None of the values below was calculated or measured; each is a machine-learned estimate of what the named method would yield. Some random noise has been added.

Result for interstitial hafnium bound to a monovacancy with four Be substituted in its first shell in Si (remark: all defects neutral), estimated HSE level, interstitial-to-cluster binding energy: 2.07 eV.
Checked the estimated HSE binding energy of the added interstitial for the vacancy-dopant cluster Sn3V in Si with the B_i defect attached (remark: all defects neutral) and got about 5.4 eV.
Modelling a Ru interstitial paired with vanadium replacing Ge in zinc-blende SiGe (F4̄3m, #216, an ordered alloy) with estimated HSE, one finds that the pair binding energy (energy cost of separating the pair) for neutral pair from neutral constituents is about 1.7 eV.
Result for the Bi-Mn pair (Bi(Ge)–Mn(i)) in germanium, estimated HSE level, association energy for neutral defects (energy released on pairing): 0.2 eV.
Our estimated HSE estimate of the pairing energy (neutral pair from neutral constituents, isolated defects minus complex) for the Cu_{Ge}–Ga_{Ge} pair in zinc-blende SiGe (alloy in an ordered configuration) is about 0.2 eV.
